monolayer PtS2 on Mo(100)
functional: ML-r²SCAN+rVV10
work of separation without relaxation: 4.59 J/m²

HfSiS/single-layer WSSe (S side down) contact
functional: ML-r²SCAN+rVV10
work of separation without relaxation: 0.29 J/m²

Fe (110)/single-layer MoTe₂ contact
functional: ML-r²SCAN+rVV10
work of separation without relaxation: 1.43 J/m²

monolayer HfSe2 on CoSi2(111)
functional: ML-r²SCAN+rVV10
work of separation without relaxation: 0.53 J/m²

Ga (010)/single-layer SnS₂ contact
functional: ML-r²SCAN+rVV10
work of separation without relaxation: 5.67 J/m²

TiN (110)/single-layer ZrS₃ contact
functional: ML-r²SCAN+rVV10
work of separation without relaxation: 2.94 J/m²

monolayer PtSe2 on Sn(100)
functional: ML-r²SCAN+rVV10
work of separation without relaxation: 0.49 J/m²

Ta₂Se/single-layer HfS₂ contact
functional: ML-r²SCAN+rVV10
work of separation without relaxation: 0.38 J/m²

TiS₂/single-layer BiOBr contact
functional: ML-r²SCAN+rVV10
work of separation without relaxation: 0.23 J/m²

ZrC (100)/single-layer BiOBr contact
functional: ML-r²SCAN+rVV10
work of separation without relaxation: 0.38 J/m²

graphite/single-layer SnO contact
functional: ML-r²SCAN+rVV10
work of separation without relaxation: 0.22 J/m²

Ta₂Se/single-layer GaSe contact
functional: ML-r²SCAN+rVV10
work of separation without relaxation: 0.28 J/m²

Tl (101̄0)/single-layer InSe contact
functional: ML-r²SCAN+rVV10
work of separation without relaxation: 0.36 J/m²

Ag (111)/single-layer h-BN contact
functional: ML-r²SCAN+rVV10
work of separation without relaxation: 0.41 J/m²

Fe (110)/single-layer α-In₂Se₃ (octahedral In down) contact
functional: ML-r²SCAN+rVV10
work of separation without relaxation: 3.93 J/m²

VTe₂/single-layer PdSe₂ contact
functional: ML-r²SCAN+rVV10
work of separation without relaxation: 0.27 J/m²

Pd (110)/single-layer GaS contact
functional: ML-r²SCAN+rVV10
work of separation without relaxation: 1.31 J/m²

monolayer MoS2 on VS2
functional: ML-r²SCAN+rVV10
work of separation without relaxation: 0.33 J/m²

Os (0001)/single-layer GaS contact
functional: ML-r²SCAN+rVV10
work of separation without relaxation: 1.03 J/m²

As (0001)/single-layer TiS₃ contact
functional: ML-r²SCAN+rVV10
work of separation without relaxation: 0.32 J/m²

monolayer PtTe2 on WSi2(110)
functional: ML-r²SCAN+rVV10
work of separation without relaxation: 1.37 J/m²

monolayer Bi2Te3 on Fe(110)
functional: ML-r²SCAN+rVV10
work of separation without relaxation: 2.30 J/m²

Nb₂CS₂/single-layer MoSi₂N₄ contact
functional: ML-r²SCAN+rVV10
work of separation without relaxation: 0.33 J/m²

Ir (110)/single-layer antimonene contact
functional: ML-r²SCAN+rVV10
work of separation without relaxation: 3.72 J/m²

Ta₂Se/single-layer PtS₂ contact
functional: ML-r²SCAN+rVV10
work of separation without relaxation: 0.38 J/m²

NiTe₂/single-layer HfSe₂ contact
functional: ML-r²SCAN+rVV10
work of separation without relaxation: 0.28 J/m²

Mo (110)/single-layer HfS₂ contact
functional: ML-r²SCAN+rVV10
work of separation without relaxation: 2.07 J/m²

Pd (111)/single-layer MoSe₂ contact
functional: ML-r²SCAN+rVV10
work of separation without relaxation: 1.32 J/m²

Sb (0001)/single-layer ZrS₃ contact
functional: ML-r²SCAN+rVV10
work of separation without relaxation: 0.28 J/m²

PtTe/single-layer SnSe contact
functional: ML-r²SCAN+rVV10
work of separation without relaxation: 0.42 J/m²

Ti₂CCl₂/single-layer WSSe (Se side down) contact
functional: ML-r²SCAN+rVV10
work of separation without relaxation: 0.29 J/m²